Please note that all values here are machine-learned estimates of the indicated method's results, not actual calculations or measurements. Some random noise has been added.

Within ML-estimated r2SCAN, the relaxed interfacial work of separation for Zr (0001) on Ti-terminated TiB2 (0001) (aluminium diboride type) with 0.58 ML of C between them (remark: not checked against measurements) comes to 4.6 J/m^2.
The ML-estimated HSE06 data give the complex binding energy for neutral defects (positive = bound) for the $\mathrm{As_{Si}}$-$\mathrm{Li_{Si}}$ associate in zinc-blende GeSi (ordered alloy structure) as about 1.5 eV.
The ML-estimated HSE06 functional places the total vacancy-dopant binding energy for the NMg3V complex in diamond cubic Si (remark: all defects neutral) at 6.2 eV.
We report the ML-estimated HSE06 neutral-interstitial binding energy for interstitial Pd bound to a dopant-vacancy complex of composition BV in diamond cubic silicon as 4.8 eV.
